Within ML-HSE06, tungsten at the tantalum position (W<sub>Ta</sub>) in gamma-TaON (remark: further charges may be stable) is found to have a (+/0) level relative to the valence band maximum of 2.81 eV.